Estimated by a model fitted to DFT

| Formula | Method | Remark | Work of separation [J/m²] |
|---|---|---|---|
| cubic RbMnF<sub>3</sub>(100) deposited on tetragonal AlInAs<sub>2</sub>(100) [zincblende (110)] | surrogate r²SCAN+rVV10 | - | 1.1 |
| bcc Cs(100) deposited on monoclinic Nb<sub>6</sub>C<sub>5</sub>(021) | surrogate r²SCAN+rVV10 | - | 1 |
| Pm-3m YbPd(111) on Cmcm ScSi(010) | surrogate r²SCAN+rVV10 | - | 2.7 |
| P42/mnm CrO2(100) on P-31m BaSb2O6(11-20) | surrogate r²SCAN+rVV10 | this method failed a lab check: work of separation | 1.3 |
| P63/mmc Tl(10-10) on Fm-3m CaO(100) | surrogate r²SCAN+rVV10 | this method failed a lab check: work of separation | 0.5 |
| MgCu2-type HfMo<sub>2</sub>(111) deposited on palmierite-type Ba<sub>3</sub>P<sub>2</sub>O<sub>8</sub>(0001) | surrogate r²SCAN+rVV10 | this method failed a lab check: work of separation | 1.4 |
| P21/m Ir4Si5(001) on Pm-3n Mo3Si(111) | surrogate r²SCAN+rVV10 | - | 4.8 |
| Fm-3m ThO2(111) on P-3m1 MgO2H2(0001) | surrogate r²SCAN+rVV10 | - | 0.6 |
| Mg(0001) on a Ta<sub>3</sub>N<sub>5</sub>(011) substrate | surrogate r²SCAN+rVV10 | this method failed its lab check | 1.3 |
| cubic LaH<sub>2</sub>(111) deposited on monoclinic Y<sub>2</sub>Si<sub>2</sub>O<sub>7</sub>(110) | surrogate r²SCAN+rVV10 | this method failed a lab check: work of separation | 1.2 |
| Pm-3m HoRh(100) on P63/mmc Ti(0001) | surrogate r²SCAN+rVV10 | - | 4.8 |
| cubic HfRu(111) deposited on orthorhombic CoGe<sub>2</sub>(111) | surrogate r²SCAN+rVV10 | - | 3.9 |
| hexagonal Nb<sub>3</sub>Se<sub>4</sub>(10-10) deposited on rhombohedral Pt<sub>2</sub>Te<sub>3</sub>(0001) | surrogate r²SCAN+rVV10 | - | 0.9 |
| CsCl-type TbMg(100) deposited on tetragonal BaCu<sub>2</sub>O<sub>2</sub>(001) | surrogate r²SCAN+rVV10 | this method failed a lab check: work of separation | 2.8 |
| Im-3m K(110) on R-3m RbErO2(10-14) | surrogate r²SCAN+rVV10 | this method failed a lab check: work of separation | 0.3 |
| L12 PaIr<sub>3</sub>(110) deposited on CsCl-type HoRh(100) | surrogate r²SCAN+rVV10 | - | 4.7 |